# Values estimated by a neural network for materials that may not exist (not first-principles results)

PSb₂SiSnSr [I4̄2d, tetragonal]
functional: ML-DFT-HSE06
estimated band-gap energy: 0.0 eV